Estimated by a model fitted to DFT

Within surrogate r2SCAN+rVV10, MgTe2(110) (Pa-3) with a FeNi3(110) (Pm-3m) overlayer (remark: this method failed a lab check: work of separation) is found to have a work of separation per unit area of 2 J/m2.